README: all listed values are machine-learned estimates of what the stated method would give and should not be cited as calculations or measurements. Some random noise has been added.

Based on estimated hybrid DFT (HSE06), the binding energy (cost of moving the two defects far apart, all species neutral) for one S atom adsorbed on the sheet with an extra Ta atom on the monolayer as its nearest neighbour in 1L-MoSe2 is estimated at 2.5 eV.
If estimated hybrid DFT (HSE06) is used for the Hfᵢ–Znᵢ center in β-silicon nitride, the resulting binding energy (positive if they attract) (between neutral defects) is about 1.4 eV.
System: the chlorine-fluorine pair (Cl_{C}–F_{C}) in 3C-SiC (F-43m); functional: estimated hybrid DFT (HSE06); binding energy (positive if they attract) (between neutral defects): 2.6 eV.
If you need the binding energy E$_b$ (neutral pair from neutral constituents, positive = bound) for the (Ru$_{i}$–Te$_{O}$) defect complex in B4 ZnO, estimated hybrid DFT (HSE06) gives about 0.2 eV.
With exchange and correlation described by estimated hybrid DFT (HSE06), the binding energy (positive if they attract) (between neutral defects) for a Na–vacancy defect pair (NaGa–VO) in beta-Ga2O3 (C2/m, monoclinic) is 5.36 eV.
Within estimated hybrid DFT (HSE06), the association energy (energy cost of separating the pair) for neutral pair from neutral constituents for the platinum-zirconium pair (Pt_i–Zr_i) in 3C-SiC comes to 2.8 eV.
The binding energy (cost of moving the two defects far apart, all species neutral) that estimated hybrid DFT (HSE06) assigns to an adsorbed Cr atom next to S occupying one Se site in 1L-MoSe2 is about -0.5 eV.
The estimated hybrid DFT (HSE06) pair binding energy (> 0 is attractive) for neutral defects for a Na-for-B substitution paired with a Hf-for-B substitution in zinc-blende BN is 4.28 eV.
We consider a pair made of a niobium interstitial defect and nitrogen on the sulfur site in cubic ZnS, for which the estimated hybrid DFT (HSE06) binding energy (positive if they attract) (between neutral defects) is about 4.06 eV.
Checked the estimated hybrid DFT (HSE06) E_b (neutral defects, positive means attraction) for the Fe interstitial adjacent to a P substitutional on S in tungstenite (WS2) (P63/mmc) and got 2.0 eV.
Within the estimated hybrid DFT (HSE06) approximation, the pairing energy (neutral defects, energy released on pairing) for a selenium–scandium defect pair ($\mathrm{Se_{F}}$–$\mathrm{Sc_{i}}$) in calcium difluoride (Fm-3m, cubic) takes the value 5.8 eV.
In this work, the binding energy (positive if they attract) (between neutral defects) for manganese in an interstitial position complexed with an iron-for-titanium substitution (Mn_i–Fe_Ti) in anatase TiO2 (I41/amd) at the estimated hybrid DFT (HSE06) level is 4.0 eV.
